| Formula | Symmetry | Functional | Largest spin moment within a sphere [μB] |
|---|---|---|---|
| PbFeO3 | P63/mmc | ML-r²SCAN+U | 3.76 |
| monoclinic GaCu₃Na₄O₈ | #10 | ML-r²SCAN+U | 0.78 |
| monoclinic Ti₂IrS₄ | #12 | ML-r²SCAN | 0.41 |
| orthorhombic Al₂NiCoMg₂ | #72 | ML-r²SCAN | 0.94 |
| hexagonal Ga₃MnCa₃Ge₂ | #189 | ML-r²SCAN | 3.80 |
| monoclinic Ga₄Pt₃FeAu₂ | #4 | ML-r²SCAN | 3.01 |
| Sc4Cu3Zn2 | C2/m | ML-r²SCAN | 0.27 |
| hexagonal V₆₄Si₃₁C₃₂Sb | #187 | ML-r²SCAN | 0.38 |
| monoclinic Ga₈Al₃Fe | #10 | ML-r²SCAN | 1.56 |
| FeRh3Mn | P21/m | ML-r²SCAN | 3.61 |
| orthorhombic Al₉Fe₃Ge | #63 | ML-r²SCAN | 1.32 |
| rhombohedral Sn₂Zn₄Mn | #166 | ML-r²SCAN | 3.65 |